Rough figures, taken from calculations and perturbed at random.

The segregation energy per point defect for a Σ7(123) grain boundary in Ir with S for its tight atom, according to approximate r2SCAN meta-GGA, is about -0.4 eV.
The segregation energy per point defect obtained with approximate r2SCAN meta-GGA for a Σ9(221) grain boundary in Cu with S for its tight atom is -0.40 eV.
The approximate r2SCAN meta-GGA value of the segregation energy per point defect for a Σ27(115) grain boundary in Rh with Cl in hole 1 and O in hole 3 and Si for its tight atom is about -1.35 eV.
Entry for a (10-14) Ru GB with S solute occupying the substitutional site with less free volume: approximate r2SCAN meta-GGA segregation energy per point defect = -2.4 eV.
Checked the approximate r²SCAN (VASP, on a learned potential's structure, cutoff ev: 450, mesh ang: 32, semicore: True) segregation energy per point defect for the Ru(10-11) GB with O_i at site 1 and got about -1.61 eV.
For a Σ3(111) grain boundary in W with H in hole 1, the segregation energy per point defect at the approximate r2SCAN meta-GGA level of theory is -1.09 eV.
Using approximate r2SCAN meta-GGA, we find that the segregation energy per point defect for the Cu Σ11(113) grain boundary with S substituted at the tight site is -0.36 eV.
As for the rhodium Σ11(113) boundary hosting hydrogen in interstitial void no. 1, the segregation energy per point defect with approximate r2SCAN meta-GGA comes out at about -0.2 eV.
Approximate r2SCAN meta-GGA | a Σ13(510) GB in Cu containing an interstitial C impurity in cavity 2 | segregation energy per point defect | about -0.83 eV
System: a (10-11) grain boundary in Ru with C in hole 1 and C in hole 3; functional: approximate r2SCAN meta-GGA; segregation energy per point defect: about -0.3 eV.
Modelling the Ir Σ9(221) GB with interstitial Si at site 1 with approximate r²SCAN (Ansatz, relaxing), one finds that the segregation energy per point defect is -1.12 eV.
